Estimated by a model fitted to DFT

Crystal  Theory  Remark  Interfacial work of separation [J/m²]
Be(0001) on Mg-ended MgB2(0001) (aluminium diboride structure)  ML-r²SCAN+rVV10  this method has passed no lab check, and failed one on pairs that react  2.41
MoGe2(100)/InN(10-10) stack  ML-r²SCAN+rVV10  this method failed a lab check: work of separation  1.97
P42/mnm IrO2(101) on Pm-3m MgAg(111)  ML-r²SCAN+rVV10  -  3.18
ZnGeN2(100)/HgCdO2(100) stack  ML-r²SCAN+rVV10  -  1.38
NbP(001)/Cu2HgGeS4(001) stack  ML-r²SCAN+rVV10  this method failed a lab check: work of separation  2.51
Ta2Ni(110)/HfB2(0001) stack  ML-r²SCAN+rVV10  -  7.46
La(001)/Al-terminated 211 MAX-structured Ti2AlC(0001) stack  ML-r²SCAN+rVV10  this method has passed no lab check, and failed one on pairs that react  1.95
As2Te3(001)/FeAs2(010) stack  ML-r²SCAN+rVV10  -  0.54
YIr2(100)/CaI2(0001) stack  ML-r²SCAN+rVV10  this method failed a lab check: work of separation  0.55
Cu15Si4(100)/Pb(100) stack  ML-r²SCAN+rVV10  -  1.61
In(101)/PaIr3(110) stack  ML-r²SCAN+rVV10  -  3.65
WSe2(0001)/AlAs(100) stack  ML-r²SCAN+rVV10  -  0.36
Ca(111) on ZrO2(101) (tetragonal zirconia structure)  ML-r²SCAN+rVV10  this method failed a lab check: a work of adhesion's change between two substrates  1.07
Dy(10-11)/TiSi(001) stack  ML-r²SCAN+rVV10  -  2.93
Rh(001)/matlockite-structured LaOCl(001) stack  ML-r²SCAN+rVV10  this method failed a lab check: a work of adhesion's change between two substrates  0.89
tetragonal YSi2(001)/Ni2B(101) stack  ML-r²SCAN+rVV10  -  4.22
Pm-3m FeNi3(111) on R-3m SrSn2As2(0001)  ML-r²SCAN+rVV10  -  1.73
P63/mmc Cd(10-10) on P63/mmc Ru(10-10)  ML-r²SCAN+rVV10  -  3.02
Pm-3n Nb3Au(111) on P-3m1 CaMg2N2(0001)  ML-r²SCAN+rVV10  this method failed a lab check: work of separation  2.52
NdB6(111)/Ca2Si(100) stack  ML-r²SCAN+rVV10  this method failed a lab check: work of separation  1.01
Nb2B3(010)/bixbyite-type Pr2O3(110) stack  ML-r²SCAN+rVV10  this method failed a lab check: work of separation  1.92
MnF2(101)/hexagonal Si3N4(10-10) stack  ML-r²SCAN+rVV10  -  1.67
MgB2(10-11)/HfSe3(001) stack  ML-r²SCAN+rVV10  this method failed a lab check: work of separation  1.06
TiSe2(0001)/Cu(110) stack  ML-r²SCAN+rVV10  -  1.36